tetragonal barium titanate (210) covered by cubic sodium chloride (100) by ML-r2SCAN+rVV10 with HSE06 band edges -> valence band offset ΔEv (positive if lower in BaTiO3) -1.39 eV
defect chalcopyrite zinc indium telluride (100) covered by hexagonal CaTa4O11(10-12) by ML-r2SCAN+rVV10 with HSE06 band edges -> valence band offset ΔEv (positive if lower in ZnIn2Te4) -2.70 eV
orthorhombic RbO(011) covered by tetragonal barium calcium tungstate (112) by ML-r2SCAN+rVV10 with HSE06 band edges -> valence band offset ΔEv (positive if lower in RbO) -2.60 eV
silicon carbide (110) [F-43m] covered by hexagonal aluminum nitride (11-20) by ML-r2SCAN+rVV10 with HSE06 band edges -> valence band offset ΔEv (positive if lower in SiC) -1.66 eV
cubic potassium selenide (110) covered by γ-Sr2GeSe4(010) by ML-r2SCAN+rVV10 with HSE06 band edges -> valence band offset ΔEv (positive if lower in K2Se) -0.30 eV
tetragonal germanium dioxide (100) covered by cubic lithium antimonide (100) by ML-r2SCAN+rVV10 with HSE06 band edges -> valence band offset ΔEv (positive if lower in GeO2) 4.06 eV
cubic TbNiSb(100) covered by trigonal magnesium bromide (0001) by ML-r2SCAN+rVV10 with HSE06 band edges (remark: 4f levels left out) -> valence band offset ΔEv (positive if lower in TbNiSb) -4.97 eV
monoclinic Cu2SiS3(010) covered by tetragonal germanium dioxide (100) by ML-r2SCAN+rVV10 with HSE06 band edges -> valence band offset ΔEv (positive if lower in Cu2SiS3) -3.07 eV
monoclinic Zn3Mo2O9(001) covered by hexagonal molybdenum diselenide (0001) by ML-r2SCAN+rVV10 with HSE06 band edges -> valence band offset ΔEv (positive if lower in Zn3Mo2O9) 1.71 eV
tetragonal zirconia(100) covered by orthorhombic LaOS(110), lattice match 4 by ML-r2SCAN+rVV10 with HSE06 band edges -> valence band offset ΔEv (positive if lower in ZrO2) 2.91 eV
hexagonal tungsten diselenide (0001) covered by orthorhombic palladium tetrafluoride (110) by ML-r2SCAN+rVV10 with HSE06 band edges -> valence band offset ΔEv (positive if lower in WSe2) -1.84 eV
cubic indium phosphide (110) covered by cubic manganese selenide (100) by ML-r2SCAN+rVV10 with HSE06 band edges -> valence band offset ΔEv (positive if lower in InP) 0.28 eV